Estimates for ideal, clean interfaces

When the Pt(001)/TaSi2(11−21) interface is calculated with estimated r2SCAN+rVV10 (remark: this method has passed no lab check, and failed one on pairs that react), the W_sep is 4.85 J/m².

We ran estimated r2SCAN+rVV10 on LaCuO3(11-20) on LaRh2(110) and found that its W_sep is 4.14 J/m².

We ran estimated r2SCAN+rVV10 on TaSb2(10-1) on PdCu3(100) and found that its W_sep is 2.02 J/m².

We ran estimated r2SCAN+rVV10 on ScAl3(111) on BaNbO3(100) and found that its W_sep is 1.77 J/m².